Rough figures, taken from calculations and perturbed at random

diamond-cubic Ge (space group Fd-3m), Sn on Ge's site next to a vacancy of Ge
functional: approximate HSE06
binding energy for all-neutral constituents: 0.92 eV

monoclinic HfO2 (space group P21/c), 1NN complex of the In_Hf substitutional defect with interstitial Li
functional: approximate HSE06
ε(+1/0) referenced to the valence band edge: 0.02 eV

wurtzite GaN (space group P63mc), Sn substituting for Ga and the Fe-on-Ga substitution on neighbouring sites
functional: approximate HSE06
binding energy of the complex formed via Fe_Ga(-1) + Sn_Ga(+1) → Fe_Ga–Sn_Ga(0): 0.61 eV

3C-SiC, B on Si's site next to a vacancy of Si
functional: approximate HSE06
remark: B_Si–v_Si(0) can rearrange into a lower defect; B_Si–v_Si can rearrange into a lower defect
transition level above valence band (0/-1): 1.45 eV